NdOs4Ge12 (Im-3), neutral Os vacancy, Os-rich / ML-r²SCAN / unrelaxed formation energy E_f: 2.20 eV
Cu2CdGeS4 (copper cadmium germanium sulfide) (Pmn21), neutral S vacancy defect, under sulfur-rich conditions / ML-r²SCAN / unrelaxed formation energy E_f: 3.12 eV
Ca1 Ti1 V2 (Immm), neutral vanadium vacancy defect, under vanadium-rich conditions / ML-r²SCAN / unrelaxed formation energy E_f: 1.86 eV
LaNbO4 (lanthanum niobate) (P2/c), neutral La vacancy defect, under lanthanum-rich conditions / ML-r²SCAN / unrelaxed formation energy E_f: 17.0 eV
B4 O3 S1 (P63mc), neutral S vacancy defect, under sulfur-rich conditions / ML-r2SCAN+rVV10 / unrelaxed formation energy E_f: 5.8 eV
Ca2 In1 Pd2 (C2/c), neutral Ca vacancy defect, under calcium-rich conditions / ML-r²SCAN / unrelaxed formation energy E_f: 2.72 eV
Ge1 Pr5 Si2 (I4/mcm), neutral Pr vacancy defect, under praseodymium-rich conditions / ML-r²SCAN / unrelaxed formation energy E_f: 2.17 eV
MgAl3Si2 (Pbcn), neutral Al vacancy, Al-rich / ML-r²SCAN / unrelaxed formation energy E_f: 0.84 eV
Y2GaN3 (C2/c), neutral Ga vacancy, Ga-rich / ML-r²SCAN / unrelaxed formation energy E_f: 7.4 eV
Al1 In1 Mg1 O4 (Cmcm), neutral In vacancy defect, under indium-rich conditions / ML-r²SCAN / unrelaxed formation energy E_f: 10.5 eV
As2 Dy2 Ge3 O15 Sr1 (P-421c), neutral O vacancy defect, under oxygen-rich conditions / ML-r²SCAN / unrelaxed formation energy E_f: 3.45 eV
Ca1 F4 Sr1 (I41/amd), neutral Ca vacancy defect, under calcium-rich conditions / ML-r²SCAN / unrelaxed formation energy E_f: 15.7 eV
Ir3 O10 Sr4 (Cmce), neutral O vacancy defect, under oxygen-rich conditions / ML-r²SCAN / unrelaxed formation energy E_f: 3.71 eV
Ca2 Co5 Si4 (Fmmm), neutral Co vacancy defect, under cobalt-rich conditions / ML-r²SCAN / unrelaxed formation energy E_f: 1.22 eV
Mn3 V5 (Cm), neutral Mn vacancy defect, under manganese-rich conditions / ML-r²SCAN / unrelaxed formation energy E_f: 2.49 eV
YMoC2 (Pnma), neutral Mo vacancy, Mo-rich / ML-r²SCAN / unrelaxed formation energy E_f: 5.9 eV
CrAg14Ge7Te22 (P31m), neutral Ge vacancy, Ge-rich / ML-r2SCAN+rVV10 / unrelaxed formation energy E_f: 1.45 eV
As2 O25 Se9 Si6 Y12 (R3m), neutral Se vacancy defect, under selenium-rich conditions / ML-r²SCAN / unrelaxed formation energy E_f: 1.53 eV
Ba1 F6 Ru1 (R-3), neutral F vacancy defect, under fluorine-rich conditions / ML-r²SCAN / unrelaxed formation energy E_f: 4.23 eV
BaRuO3 (barium ruthenate) (P63/mmc), neutral O vacancy defect, under oxygen-rich conditions / ML-r²SCAN / unrelaxed formation energy E_f: 3.75 eV
Al1 Cd1 P1 S1 (R3m), neutral Al vacancy defect, under aluminum-rich conditions / ML-r2SCAN+rVV10 / unrelaxed formation energy E_f: 6.2 eV
Al2 Ga1 Sb3 (Cc), neutral Sb vacancy defect, under antimony-rich conditions / ML-r²SCAN / unrelaxed formation energy E_f: 4.18 eV
Ag1 La1 Ru1 (Pnma), neutral La vacancy defect, under lanthanum-rich conditions / ML-r²SCAN / unrelaxed formation energy E_f: 3.92 eV
Al2 La1 N1 Ru2 (P4/mmm), neutral N vacancy defect, under nitrogen-rich conditions / ML-r²SCAN / unrelaxed formation energy E_f: 2.68 eV
Ag2W2O7 (silver ditungstate) (P-1), neutral O vacancy defect, under oxygen-rich conditions / ML-r²SCAN / unrelaxed formation energy E_f: 5.13 eV
Se8 Si1 V4 (I-4m2), neutral Se vacancy defect, under selenium-rich conditions / ML-r²SCAN / unrelaxed formation energy E_f: 3.02 eV
C12H11NO3S2 (P-1), neutral N vacancy defect, under nitrogen-rich conditions / ML-r2SCAN+rVV10 / unrelaxed formation energy E_f: 5.4 eV
Cu2 Hg1 Se4 Te1 (I-42m), neutral Hg vacancy defect, under mercury-rich conditions / ML-r²SCAN / unrelaxed formation energy E_f: 1.09 eV
F14 K5 Sc3 (P4/mnc), neutral K vacancy defect, under potassium-rich conditions / ML-r²SCAN / unrelaxed formation energy E_f: 7.5 eV
Cu2 O5 Sr2 (Pbam), neutral O vacancy defect, under oxygen-rich conditions / ML-r²SCAN / unrelaxed formation energy E_f: 1.27 eV
CdY2Si3O10 (P21/m), neutral O vacancy, O-rich / ML-r²SCAN / unrelaxed formation energy E_f: 6.1 eV
Al1 Hg2 Na1 S4 (I-4), neutral Hg vacancy defect, under mercury-rich conditions / ML-r²SCAN / unrelaxed formation energy E_f: 3.37 eV